Estimated by a model fitted to DFT

{"compound": "Sc(0001) coating on Pd₂Si(112̄1)", "method": "ML-predicted r2SCAN+rVV10", "remark": "this method has passed no lab check, and failed one on pairs that react", "interface separation energy [J/m^2]": 3.73}
{"compound": "Pm-3m RuAl(110) on R-3m Bi2GeTe4(0001)", "method": "ML-predicted r2SCAN+rVV10", "remark": "this method failed a lab check: work of separation", "work of separation per unit area [J/m^2]": 1.34}
{"compound": "Cu₃Sn(001) on top of V₅Si₃(110)", "method": "ML-predicted r2SCAN+rVV10", "work of separation per unit area [J/m^2]": 3.08}
{"compound": "TaC(100) on top of RbI(100)", "method": "ML-predicted r2SCAN+rVV10", "remark": "this method failed a lab check: work of separation", "work of separation per unit area [J/m^2]": 0.38}
{"compound": "P6222 NbSi2(10-10) on I4/mcm Ni2B(101)", "method": "ML-predicted r2SCAN+rVV10", "work of separation per unit area [J/m^2]": 4.71}
{"compound": "ThOS(001) on top of NaF(100)", "method": "ML-predicted r2SCAN+rVV10", "work of separation per unit area [J/m^2]": 0.33}
{"compound": "TaIr₃(100) on top of Nb₂Se₃(101̄)", "method": "ML-predicted r2SCAN+rVV10", "work of separation per unit area [J/m^2]": 2.13}
{"compound": "TaB₂(101̄1) on top of Li(110)", "method": "ML-predicted r2SCAN+rVV10", "work of separation per unit area [J/m^2]": 2.21}
{"compound": "YCu₅(0001) on top of Sb(0001)", "method": "ML-predicted r2SCAN+rVV10", "work of separation per unit area [J/m^2]": 1.43}
{"compound": "ThP(100) on top of CaMg₂Bi₂(0001)", "method": "ML-predicted r2SCAN+rVV10", "remark": "this method failed a lab check: work of separation", "work of separation per unit area [J/m^2]": 1.2}
{"compound": "HfIr₃(100) on top of TaRu(111)", "method": "ML-predicted r2SCAN+rVV10", "work of separation per unit area [J/m^2]": 5.89}
{"compound": "Pm-3m TmTl(110) on Fd-3m YPt2(110)", "method": "ML-predicted r2SCAN+rVV10", "work of separation per unit area [J/m^2]": 3.05}